Surrogate-model predictions

Compound, Theory, Remark, Interfacial work of separation [J/m2]
film of niobium(110) (Im-3m) on thallium fluoride (100) (Pbcm), ML-estimated r²SCAN+rVV10, this method failed a lab check: work of separation, 0.68
film of Zr3O(0001) (R-3c) on titanium diantimonide (110) (I4/mcm), ML-estimated r²SCAN+rVV10, -, 3.61
film of nickel arsenide (10-10) (P6_3/mmc) on calcium tungstate (001) (I4_1/a), ML-estimated r²SCAN+rVV10, this method failed a lab check: work of separation, 0.31
film of Pt2Te3(0001) (R-3m) on HoHg(110) (Pm-3m), ML-estimated r²SCAN+rVV10, -, 1.47
film of strontium orthovanadate (01-15) (R-3m) on copper indium diselenide (101) (I-42d), ML-estimated r²SCAN+rVV10, -, 0.64
film of copper aluminum disulfide (110) (I-42d) on manganese telluride (10-12) (P6_3/mmc), ML-estimated r²SCAN+rVV10, -, 0.5
film of LaPb3(100) (Pm-3m) on LaCuO3(01-12) (R-3c), ML-estimated r²SCAN+rVV10, -, 4.36
film of La2TiO5(001) (Pnma) on HfGeTe4(010) (Cmc2_1), ML-estimated r²SCAN+rVV10, -, 0.63
film of VTc(110) (Pm-3m) on germanium dioxide (100) (P4_2/mnm), ML-estimated r²SCAN+rVV10, this method failed a lab check: work of separation, 3.7
film of barium titanate (110) (P4mm) on bismuth oxytelluride (103) (I4/mmm), ML-estimated r²SCAN+rVV10, -, 0.83
rhenium(0001) on a Sr-terminated strontium zirconate (010) (orthorhombic perovskite type) substrate, ML-estimated r²SCAN+rVV10, this method failed a lab check: a work of adhesion's change between two substrates, 0.99
niobium(110) on an yttrium orthoaluminate (100) (orthorhombic perovskite type) substrate, ML-estimated r²SCAN+rVV10, this method failed a lab check: a work of adhesion's change between two substrates, 1.89
film of BaPd(111) (Cmcm) on tantalum diboride (0001) (P6/mmm), ML-estimated r²SCAN+rVV10, -, 2.41
film of BaAg2(011) (Imma) on molybdenum dioxide (100) (P2_1/c), ML-estimated r²SCAN+rVV10, -, 1.24
film of Pm(0001) (P6_3/mmc) on titanium hydride (112) (I4/mmm), ML-estimated r²SCAN+rVV10, -, 2.25
film of SrTl(110) (Pm-3m) on KDyS2(10-14) (R-3m), ML-estimated r²SCAN+rVV10, this method failed a lab check: work of separation, 0.93
film of tungsten carbide (10-10) (P-6m2) on Zr2InN(10-10) (P6_3/mmc), ML-estimated r²SCAN+rVV10, -, 2.53
film of aluminum(100) (Fm-3m) on dirhodium phosphide (111) (Fm-3m), ML-estimated r²SCAN+rVV10, -, 3.11
film of thorium(100) (Fm-3m) on gold(111) (Fm-3m), ML-estimated r²SCAN+rVV10, -, 3.17
film of Nb2Se(001) (C2/m) on lanthanum dihydride (110) (Fm-3m), ML-estimated r²SCAN+rVV10, -, 1.08
film of scandium digermanide (010) (Cmcm) on Co2Al9(001) (P2_1/c), ML-estimated r²SCAN+rVV10, -, 2.92
film of hafnium(10-11) (P6_3/mmc) on terbium monotelluride (100) (Fm-3m), ML-estimated r²SCAN+rVV10, -, 1.84
I4/mmm In(001) on Pm-3m LaMg(100), ML-estimated r²SCAN+rVV10, -, 2.05
film of diplatinum silicide (100) (I4/mmm) on nickel monosilicide (111) (Pnma), ML-estimated r²SCAN+rVV10, -, 3.06
Pm-3m LaZn(110) on Fm-3m PaAs(100), ML-estimated r²SCAN+rVV10, -, 1.67
film of bismuth(0001) (R-3m) on Nb3B4(001) (Immm), ML-estimated r²SCAN+rVV10, -, 1.58
film of molybdenum disilicide (001) (I4/mmm) on arsenic telluride (001) (C2/m), ML-estimated r²SCAN+rVV10, this method failed a lab check: work of separation, 1.19
film of praseodymium oxysulfide (0001) (P-3m1) on SrMg2Sb2(0001) (P-3m1), ML-estimated r²SCAN+rVV10, -, 0.91
Pna21 MgSiN2(010) on Fd-3m C(110), ML-estimated r²SCAN+rVV10, -, 2.19
film of molybdenum(100) (Im-3m) on RbLaO2(0001) (R-3m), ML-estimated r²SCAN+rVV10, this method failed a lab check: work of separation, 0.33
film of hafnium carbide (100) (Fm-3m) on thallium tetrafluoroaluminate (001) (P4/mmm), ML-estimated r²SCAN+rVV10, this method failed a lab check: work of separation, 0.36
CuPd(110) on a SnO2-terminated barium stannate (001) (cubic perovskite type) substrate, ML-estimated r²SCAN+rVV10, this method failed a lab check: a work of adhesion's change between two substrates, 1.82